ML estimates for materials that may not exist:

Calculations on a (0 1 0)-oriented TaW surface (#65) with ML-r2SCAN yield a workfunction of 4.89 eV.
With ML-r2SCAN, we obtain for a (1 1 0)-oriented Ni2YPd surface (#43) a workfunction of 3.61 eV.
Calculations on a (0 1 1)-oriented SmPtGa surface (#62) with ML-r2SCAN yield a workfunction of 2.96 eV.
Calculations on the (01-15) surface of Cs3CrS4 (R3m) with ML-LDA yield a workfunction of 3.61 eV.
With ML-PBEsol, we obtain for the (001) surface of CaAu4Si (Cmcm) a workfunction of 4.40 eV.
Calculations on a (0 0 1)-oriented TlBa3In2O3 surface (#51) with ML-r2SCAN yield a workfunction of 2.24 eV.
Calculations on the (211) surface of Mg6Ti5Zn9 (Pm-3m) with ML-r2SCAN yield a workfunction of 3.84 eV.
Calculations on a (1 0 0)-oriented CaAgZn surface (#44) with ML-r2SCAN yield a workfunction of 2.96 eV.
Calculations on a (01-12)-oriented LaYPt2Ga2 surface (#164) with ML-r2SCAN yield a workfunction of 3.43 eV.
With ML-r2SCAN, we obtain for a (1 0 1)-oriented surface of Sr2CrReO6 (strontium chromium rhenium oxide) (#87) a workfunction of 2.75 eV.
Calculations on a (1 1 0)-oriented Ta5Nb4Ru surface (#123) with ML-r2SCAN yield a workfunction of 4.64 eV.
With ML-r2SCAN, we obtain for a (10-11)-oriented Mg4Pt3Ag surface (#166) a workfunction of 3.84 eV.